Machine-learning estimates, not calculations

According to surrogate r2SCAN+rVV10, TlInSe₂(100) (I4/mcm) covered by Ag₂BaGeS₄(100) (I4̄2m) has a work of separation of 0.67 J/m².
At the surrogate r2SCAN+rVV10 level, BaSe₃(100) (P4̄2₁m) covered by CuCl(111)A (F4̄3m) shows a work of separation of 0.96 J/m².